Estimated by a model fitted to DFT

Calculations on HoRh(111) with a Nb(110) overlayer with ML-r2SCAN+rVV10 yield a W_sep of 3.8 J/m².
Calculations on F-43m InP(110) on P21/c Ca3WO6(001) with ML-r2SCAN+rVV10 yield a W_sep of 0.9 J/m².